Estimated by a model fitted to DFT

2H-MoS2 (P63/mmc), complex of phosphorus substituting for molybdenum and silicon in place of one molybdenum atom by ML-HSE06 (remark: shallow levels aren't counted) => ε(0/-1) − E_V 0.24 eV
rutile tin dioxide (P4_2/mnm), interstitial nickel complexed with interstitial vanadium by ML-estimated hybrid DFT (HSE06) => binding energy for Ni_i[0] + vanadium_i[1+] -> (Ni_i–vanadium_i)[1+] (positive means attraction) 0.68 eV
rutile TiO2, Br substituting for O next to Si on the Ti site by surrogate HSE06 => binding energy (positive if they attract) (Br_O(+1) + Si_Ti(0) → Br_O–Si_Ti(+1)) 0.3 eV
wurtzite BeO (P63mc), F occupying one O site and substitutional Te on the O site on neighbouring sites by ML-estimated HSE06 => energy gain upon F_O(+1) + Te_O(+1) → F_O–Te_O(+2) -0.1 eV
wurtzite AlN, As on N's site next to Sr on Al's site by surrogate HSE06 => binding energy (positive if they attract) (As_N(+1) + Sr_Al(+1) → As_N–Sr_Al(+2)) 2.03 eV
InGaZnO4 (P2/m), P_Ga-Cr_i complex, an ordered alloy by ML-predicted HSE06 => binding energy (positive if they attract) (Fermi level at mid-gap) -0.85 eV
bixbyite Y2O3, complex of Ag in place of one Y atom and Al at an Y site by surrogate HSE06 => binding energy of the complex formed via Ag_Y(-1) + Al_Y(0) → Ag_Y–Al_Y(-1) 0.56 eV
Cu2O, Ag_int, q = +1, cuprite by ML-predicted r2SCAN => migration barrier 0.29 eV